# Machine-learning estimates for known or invented materials (not calculations)

Within ML-r²SCAN, Ti2Pd8Sb in C2/m is found to have a minimum Drude plasma frequency over polarization directions of 2.3 eV.

Within ML-r²SCAN, Ir₃CuAl₄ in #123 is found to have a N(E_F) of 0.19 per eV per atom.

Within ML-r²SCAN, Er6Y23 in Fm-3m is found to have an elastic constant C44 of 32 GPa.

PrPdP in #194 was studied in ML-r²SCAN, where its intensity reflection coefficient at 450 nm equals 36 %.